Machine-learning estimates, not calculations

When Pa-3 ZnSe2(100) on P42/ncm AuBr(001) is calculated with ML-predicted r2SCAN+rVV10, the interfacial work of separation is 0.22 J m-2.

We ran ML-predicted r2SCAN+rVV10 on a bcc W(110)/tetragonal HfO<sub>2</sub>(101) junction (remark: this method failed a lab check: work of separation) and found that its interfacial work of separation is 1.82 J m-2.

When a body-centered tetragonal In(101)/orthorhombic Mo<sub>2</sub>C(010) junction is calculated with ML-predicted r2SCAN+rVV10, the interfacial work of separation is 2.64 J m-2.

When a FeB-type ZrGe(110)/monoclinic LaTaO<sub>4</sub>(100) junction is calculated with ML-predicted r2SCAN+rVV10 (remark: this method failed a lab check: work of separation), the interfacial work of separation is 1.48 J m-2.

We ran ML-predicted r2SCAN+rVV10 on an AlB2-type YbSi<sub>2</sub>(11-21)/bcc Ta(110) junction and found that its interfacial work of separation is 3.7 J m-2.

We ran ML-predicted r2SCAN+rVV10 on a SiO<sub>2</sub>(100) [P4<sub>3</sub>2<sub>1</sub>2]/trigonal Ag<sub>2</sub>BaS<sub>2</sub>(0001) junction and found that its interfacial work of separation is 1.24 J m-2.

We ran ML-predicted r2SCAN+rVV10 on a tetragonal HgCdTe<sub>2</sub>(100) [zincblende (110)]/tetragonal BiOBr(001) junction and found that its interfacial work of separation is 0.17 J m-2.

We ran ML-predicted r2SCAN+rVV10 on P63/mmc AlTi4N3(0001) on Pm-3n V3Sb(100) and found that its interfacial work of separation is 3.84 J m-2.

We ran ML-predicted r2SCAN+rVV10 on an α-Mg<sub>3</sub>Sb<sub>2</sub>(10-11)/cubic Mg<sub>2</sub>Sn(111) junction and found that its interfacial work of separation is 0.93 J m-2.

We ran ML-predicted r2SCAN+rVV10 on a tetragonal CuAl<sub>2</sub>(110)/cubic BaSnO<sub>3</sub>(100) junction (remark: this method failed a lab check: work of separation) and found that its interfacial work of separation is 2.43 J m-2.

We ran ML-predicted r2SCAN+rVV10 on a L21 Co<sub>2</sub>FeAl(110)/half-Heusler ThNiSn(110) junction (remark: this method failed a lab check: work of separation) and found that its interfacial work of separation is 3 J m-2.

When a rock-salt CdO(100)/ε-GaSe(0001) junction is calculated with ML-predicted r2SCAN+rVV10, the interfacial work of separation is 0.45 J m-2.